orthorhombic Pt₃Pd₄Sn₈Co₃ in Pmma by ML-r2SCAN meta-GGA → rigidity modulus 50 GPa
Nb3In on Ge(001) by ML-r2SCAN with HSE06 band edges (remark: this method failed a lab check) → n-type SBH 0.5 eV
monoclinic LiSeO₂ in P2/c by ML-r2SCAN meta-GGA → static k value 10
barium-tin-tellurium-selenium glass (35 at.% Ba, 12 at.% Sn, 11 at.% Te and 42 at.% Se) by ML-r2SCAN+rVV10 (remark: a learned potential made the glass) → energy of formation ΔE_f -1.3 eV/atom
amorphous SiO₂–HfO₂ dielectric stack incorporating a layer of Eu–Ca–O with cation fractions of 50% Eu and 50% Ca by ML-r2SCAN meta-GGA (remark: a learned potential made the glass; this method failed a lab check; the HfO2 is largely crystalline) → threshold-voltage change (ΔV_TH) -0.68 V
Sb8P4Se3S3 in C2/m, Se vacancy, in the growth that favours it most by ML-r2SCAN+rVV10 with HSE06 band edges (remark: further charges may be stable) → formation energy ΔE_f with the Fermi level at the center of the bandgap 1.0 eV
monoclinic PdMg₂N₂ in C2/c by ML-r2SCAN meta-GGA → ω_p 2.0 eV
Rb2InSnTe3S3 in P-1, (01-4) surface by ML-r2SCAN+rVV10 → ionization energy 4.8 eV
Ca2V3SnPO13 in Cm, at 300 K by ML-r2SCAN meta-GGA → isotopically pure lattice thermal conductivity 1.6 W m-1 K-1
In(101) on CuAlO2(01−12) (delafossite structure) by ML-r2SCAN+rVV10 (remark: this method failed a lab check) → ideal work of separation 0.7 J/m^2
β-Al₀.₅In₀.₂₅Ga₁.₂₅O₃/β-AlGaO₃ heterojunction, (010) orientation, at the in-plane lattice constant of β-Al₀.₅Ga₁.₅O₃ by an ML model of a dielectric-dependent hybrid with spin–orbit coupling (remark: this method failed a lab check) → conduction-band edge of β-AlGaO₃ above that of β-Al₀.₅In₀.₂₅Ga₁.₂₅O₃ 0.9 eV
ZnF₂ (110) on a Ga₂AsP (100) [zincblende (110)] substrate by ML-r2SCAN+rVV10 with HSE06 band edges → valence-band edge of ZnF₂ above that of Ga₂AsP -4.4 eV